Surrogate-model predictions

Calculations on interstitial Fe directly beside a single Si atom replacing Hf in HfO2 (Pca21) with ML-predicted HSE06 yield a fixed-charge binding energy (q = +1) of 1.11 eV.